Estimated by a model fitted to DFT

Calculations on a hexagonal Zr2InN(0001)/tetragonal BaWO4(001) junction with ML-estimated r2SCAN+rVV10 (remark: this method failed a lab check: work of separation) yield an ideal work of separation of 1.49 J m-2. Calculations on an orthorhombic Co2Si(100)/cubic V3Sb(110) junction with ML-estimated r2SCAN+rVV10 yield an ideal work of separation of 5.93 J m-2. Calculations on a hexagonal Ru(0001)/tetragonal LaOBr(001) junction with ML-estimated r2SCAN+rVV10 (remark: this method failed a lab check: work of separation) yield an ideal work of separation of 0.48 J m-2. With ML-estimated r2SCAN+rVV10, we obtain for a cubic ScPt(111)/rhombohedral Sr3V2O8(0001) junction (remark: this method failed a lab check: work of separation) an ideal work of separation of 1.35 J m-2. With ML-estimated r2SCAN+rVV10, we obtain for a cubic YSb(100)/cubic CsBr(110) junction (remark: this method failed a lab check: work of separation) an ideal work of separation of 0.28 J m-2. Calculations on Fm-3m HfB12(111) on Pm-3m TmTl(111) with ML-estimated r2SCAN+rVV10 yield an ideal work of separation of 3.5 J m-2. With ML-estimated r2SCAN+rVV10, we obtain for a rhombohedral LaCuO3(10-14)/orthorhombic BaH2(100) junction (remark: this method failed a lab check: work of separation) an ideal work of separation of 1.75 J m-2. Calculations on a cubic Pt(111)/rhombohedral KPrS2(10-14) junction with ML-estimated r2SCAN+rVV10 (remark: this method failed a lab check: work of separation) yield an ideal work of separation of 1.35 J m-2. With ML-estimated r2SCAN+rVV10, we obtain for a cubic NdZn(100)/cubic Au(110) junction an ideal work of separation of 3.11 J m-2. With ML-estimated r2SCAN+rVV10, we obtain for P21/c As2S3(010) on R-3m GeSb2Te4(0001) an ideal work of separation of 0.25 J m-2. Calculations on K(110) on ZrSiO4(100) (zircon structure) with ML-estimated r2SCAN+rVV10 (remark: this method failed a lab check: a work of adhesion's change between two substrates) yield an ideal work of separation of 0.68 J m-2. Calculations on a cubic ZrIr3(111)/cubic RbAu(110) junction with ML-estimated r2SCAN+rVV10 (remark: this method failed a lab check: work of separation) yield an ideal work of separation of 1.58 J m-2.